ML-DFT-r2SCAN gives amorphous Fe76Si24 (remark: a learned potential made the glass) a density (d) of 6.90 g/cc.

ML-DFT-r2SCAN predicts that a neutral vacancy on the samarium sublattice (V_Sm) in Sr2Sm2Zr2Mo3O18 in I-42m (Sm-rich) has a formation enthalpy of 14.72 eV.

ML-HSE06 + spin-orbit coupling predicts that the Ga0.0625Al0.9375As/In0.125Al0.875As0.125P0.875 heterojunction, (001) orientation, at the in-plane lattice constant of GaAs (remark: this method failed a lab check) has a valence band offset ΔEv (positive if lower in In0.125Al0.875As0.125P0.875) of 0.29 eV.

ML-RPBE gives a NbCu3Co2(11-20) slab in P-3m1 an O adsorption energy (RPBE) of -1.21 eV.